compound; space group; theory; zero-point energy [meV/atom]
TlIn7S8; R3m; ML-r2SCAN+rVV10; 31.2
HfMgBa2S5; Cmc21, #36; ML-r2SCAN+rVV10; 34.6
YMg2PN4; Pmn21, #31; ML-r2SCAN; 86
ErCsSiS4; P212121, #19; ML-r2SCAN+rVV10; 41.2
K2MgF6; P-3m1; ML-r2SCAN; 42.6
MgSbP2S6; P21; ML-r2SCAN; 46.1
Sn3Cd4Be2Se6O24; P21/c, #14; ML-r2SCAN; 69.5
Bi4Te3O12; I-43d, #220; ML-r2SCAN; 53.6
CuMg2(PO4)2; P-1; ML-r2SCAN; 92
Mo3AlLu3O13F4; P42nm, #102; ML-r2SCAN; 68.8
CeAgSe2; P-1, #2; ML-r2SCAN+rVV10; 20.4
LiGa2AsS4; I-4, #82; ML-r2SCAN; 41.8
HfZnN2; Pnma, #62; ML-r2SCAN; 62.6
RhCrSbO6; P42nm, #102; ML-r2SCAN+U; 76
indium oxybromide (InOBr); Pca21, #29; ML-r2SCAN+rVV10; 42.8
scandium monotelluride (ScTe); P4/nmm, #129; ML-r2SCAN+rVV10; 25.6